Properties predicted by machine learning for possibly hypothetical materials:

Task: estimate the ML-r2SCAN result for BeNb on amorphous SiO2 (remark: a learned potential made the glass; this method failed a lab check).
Answer: EWF 3.94 eV

Q: What does ML-PBEsol with spin–orbit coupling give for CaAu2 (R3m)?
A: The bulk resistivity at room temperature is 15.7 μΩ-cm.

Task: estimate the ML-r²SCAN+rVV10 result for an Im-3m tantalum (110)/Pnma platinum silicide (101) junction (remark: this method failed a lab check).
Answer: ideal work of separation 4.33 J m⁻²

Q: What does ML-r2SCAN give for iridium oxide deposited on gallium phosphide (110)?
A: The specific interface energy γ_i is -2.63 J m⁻².